1. GdInO3 (P63/mmc, hexagonal), temp. 300 K: ML-r²SCAN+U lattice component of thermal diffusivity 6 mm²/s
2. Fr6Cs2Zr3SnO12 (P-1, triclinic), temp. 300 K: ML-DFT-r2SCAN lattice component of thermal diffusivity 0.5 mm²/s